{"compound": "Cr₄PdIr", "space_group": "F4̄3m", "method": "ML-r²SCAN", "ε_2^inter(1 eV)": 52.8}
{"compound": "Rh₂Cu", "space_group": "P3̄m1", "method": "ML-r²SCAN", "ε_2^inter(1 eV)": 68}
{"compound": "Ba₃Mg", "space_group": "P4/mmm", "method": "ML-r²SCAN", "ε_2^inter(1 eV)": 22.8}
{"compound": "MgPd₆Al", "space_group": "P4/mmm", "method": "ML-r²SCAN", "ε_2^inter(1 eV)": 27.7}
{"compound": "MgRu₅Si₆", "space_group": "Immm", "method": "ML-r²SCAN", "ε_2^inter(1 eV)": 16.6}
{"compound": "MgPd₂ZnAl", "space_group": "P2₁/m", "method": "ML-r²SCAN", "ε_2^inter(1 eV)": 30.2}
{"compound": "IrPd2Sn4", "space_group": "I4/mmm", "method": "ML-r²SCAN", "ε_2^inter(1 eV)": 23.8}
{"compound": "HfSc₂AgHg₃Rh₂", "space_group": "P4mm", "method": "ML-r²SCAN", "ε_2^inter(1 eV)": 34.1}
{"compound": "Sr2RuCu3As4", "space_group": "P-4m2", "method": "ML-r²SCAN", "ε_2^inter(1 eV)": 28.8}
{"compound": "Li₉Zn₇N₈", "space_group": "F4̄3m", "method": "ML-r²SCAN", "ε_2^inter(1 eV)": 3.63}
{"compound": "HfIn₂NiIr₂Rh₂", "space_group": "R3m", "method": "ML-r²SCAN", "ε_2^inter(1 eV)": 37.3}
{"compound": "PrW₂Si₂C", "space_group": "P4/mmm", "method": "ML-r²SCAN", "ε_2^inter(1 eV)": 24.6}